Estimated by a model fitted to DFT

Within ML-predicted HSE06, Mn on Hf's site next to interstitial Hf in HfO2 (space group Pca21) (remark: shallow levels aren't counted) is found to have a position of the +4/+3 level above the VBM of 0.97 eV.